Properties predicted by machine learning for known or invented materials (not calculations).

Within ML-HSE06 on a learned potential's paths, Mg migration by the interstitial mechanism in Ca2MgWO6 (P21/c) (charge: 2, path: the easiest) is found to have a migration barrier Em of 1.02 eV.